Estimated by a model fitted to DFT

Q: What does estimated r²SCAN give for Nb migration by the vacancy mechanism in In2O3 (space group Ia-3) (bixbyite, on In's site, paired with a vacancy of In, charge -1)?
A: The migration barrier is 3.13 eV.

Q: What does surrogate HSE06 give for interstitial iron (Fe_i) diffusion in α-quartz silicon(IV) oxide (space group P3221) (+3 charge state)?
A: The migration barrier is 0.2 eV.

Task: estimate the ML-predicted r²SCAN result for H migration by the vacancy mechanism in Si (space group Fd-3m) (diamond-cubic, on Si's site, paired with a vacancy of Si, charge +1).
Answer: migration barrier 1.57 eV

Q: What does ML-predicted r²SCAN give for the manganese–vacancy pair moving on the aluminum sublattice in corundum aluminum(III) oxide (space group R-3c) (-2 charge state)?
A: The migration barrier is 2.66 eV.

Task: estimate the surrogate r²SCAN result for interstitial boron (B_i) diffusion in polar orthorhombic hafnium(IV) oxide (space group Pca21) (+1 charge state).
Answer: migration barrier 1.18 eV

Q: What does estimated HSE06 give for interstitial lanthanum (La_i) diffusion in cadmium(II) telluride (+3 charge state)?
A: The migration barrier is 1.29 eV.

Q: What does ML-r²SCAN give for interstitial helium (He_i) diffusion in gold?
A: The migration barrier is 0.16 eV.

Q: What does ML-estimated r²SCAN give for interstitial tellurium (Te_i) diffusion in aluminium nitride (+2 charge state)?
A: The migration barrier is 1.63 eV.

Task: estimate the estimated HSE06 result for interstitial germanium (Ge_i) diffusion in bulk 2H-tungsten(IV) selenide (space group P63/mmc) (+2 charge state).
Answer: migration barrier 1.42 eV

Q: What does ML-r²SCAN give for Bi migration by the interstitial mechanism in Ga2O3 (space group C2/m) (β-phase, charge +3)?
A: The migration barrier is 1.29 eV.

Task: estimate the estimated HSE06 result for Re migration by the vacancy mechanism in YOF (space group R-3m) (rhombohedral, on Y's site, paired with a vacancy of Y, charge -4).
Answer: migration barrier 3.05 eV

Q: What does surrogate HSE06 give for interstitial gold (Au_i) diffusion in tetragonal zirconium(IV) oxide (space group P42/nmc) (+1 charge state)?
A: The migration barrier is 1.67 eV.

Task: estimate the estimated r²SCAN result for the lithium–vacancy pair moving on the gallium sublattice in gallium(III) antimonide (+1 charge state).
Answer: migration barrier 1.31 eV

Task: estimate the ML-estimated HSE06 result for N migration by the interstitial mechanism in GeO2 (space group P3121) (α-quartz, charge +1).
Answer: migration barrier 1.81 eV

Q: What does ML-estimated r²SCAN give for the bromine–vacancy pair moving on the cobalt sublattice in fluorite-type cobalt disilicide (space group Fm-3m)?
A: The migration barrier is 2.82 eV.

Q: What does surrogate HSE06 give for interstitial sodium (Na_i) diffusion in bixbyite yttrium sesquioxide (space group Ia-3) (+1 charge state)?
A: The migration barrier is 1.3 eV.